Estimates, from a fitted model

Example 2.3. CeSiCd (P6₃mc, No. 186) has an ML-estimated lattice parameter a of 5.433 Å.